# Estimates from a network trained on simulations for real and hypothetical materials (not calculations)

Calculations on tetragonal YB4 (001)/rhombohedral Th3N4 (0001) with ML-r²SCAN+rVV10 (remark: this method failed a lab check) yield an interfacial work of separation of 2.3 J/m². With ML-r²SCAN+rVV10, we obtain for Fm-3m NaCl(100) on Pna21 ZnCl2(010) (remark: this method failed a lab check) an interfacial work of separation of 0.4 J/m².